Rough figures, taken from calculations and perturbed at random

θ-Al2O3 (space group C2/m), N on O's site next to interstitial H / approximate DFT-HSE06 / pairing energy (energy cost of separating the pair) for N_{O}• + Hᵢ• → (N_{O}–Hᵢ)•• -0.19 eV
α-quartz SiO₂ (space group P3₂21, trigonal), fluorine interstitial defect neighboring boron on the silicon site / approximate DFT-HSE06 (remark: B_Si–F_i(0) can rearrange into a lower defect; B_Si–F_i can rearrange into a lower defect; F_i can rearrange into a lower defect) / pairing energy (energy cost of separating the pair) for B_{Si}× + Fᵢ× → (B_{Si}–Fᵢ)× 2.65 eV
Si, selenium on a lattice site neighboring nitrogen on a lattice site / approximate DFT-HSE06 / pairing energy (energy cost of separating the pair) for neutral defects 2.29 eV
m-HfO₂, hydrogen interstitial defect neighboring a hafnium vacancy / approximate DFT-HSE06 (remark: the host may rearrange around v_Hf–H_i(+1); the host may rearrange around v_Hf–H_i(0)) / (+/0) CTL above the VBM 1.05 eV
beta-Ga2O3 (space group C2/m), Al on Ga's site next to a vacancy of Ga / approximate DFT-HSE06 (remark: the host may rearrange around Al_Ga–v_Ga(-2); Al_Ga–v_Ga can rearrange into a lower defect) / (−/2−) CTL above the VBM 2.02 eV
AlN, zinc on the aluminum site neighboring carbon on the nitrogen site / approximate DFT-HSE06 (remark: C_N–Zn_Al(+4) can rearrange into a lower defect; C_N–Zn_Al(+4) may not be converged; C_N(+5) may not be converged) / pairing energy (energy cost of separating the pair) for p-type limit, EF = Ev 3.25 eV
ordered Hf₀.₅Zr₀.₅O₂ (space group Pc, monoclinic), titanium on the hafnium site neighboring magnesium on the hafnium site, modeled as an ordered alloy / approximate DFT-HSE06 (remark: the host may rearrange around Mg_Hf–Ti_Hf(+2); the host may rearrange around Mg_Hf–Ti_Hf(+1)) / (2+/+) CTL above the VBM 0.32 eV
SiC (space group F4̄3m, cubic), migration of the platinum interstitial, 3C, q=0 / approximate DFT-HSE06 / 3D migration barrier 2.52 eV
GaN, gallium vacancy neighboring indium on the gallium site / approximate DFT-HSE06 (remark: In_Ga–v_Ga can rearrange into a lower defect) / (2−/3−) CTL above the VBM 2.48 eV
m-ZrO₂, niobium on the zirconium site neighboring chlorine on the oxygen site / approximate DFT-HSE06 / pairing energy (energy cost of separating the pair) for Cl_{O}× + Nb_{Zr}′ → (Cl_{O}–Nb_{Zr})′ 0.27 eV
GaAs (space group F-43m), Pt migration by the interstitial mechanism, zinc-blende, charge 0 / approximate DFT-r2SCAN / 3D migration barrier 0.92 eV
β-Si₃N₄ (space group P6₃/m, hexagonal), nitrogen vacancy neighboring carbon on the silicon site / approximate DFT-HSE06 (remark: C_Si–v_N can rearrange into a lower defect) / pairing energy (energy cost of separating the pair) for C_{Si}× + V_{N}′ → (C_{Si}–V_{N})′ 1.98 eV